These calculated values have been blurred a little, so none is exact

approximate HSE06 predicts that Ba on Hf's site next to Sn on Hf's site in monoclinic HfO2 (P21/c) (remark: the host may rearrange around Ba_Hf–Sn_Hf(0); the host may rearrange around Ba_Hf(0)) has an E_bind for neutral defects (positive means attraction) of 0.67 eV.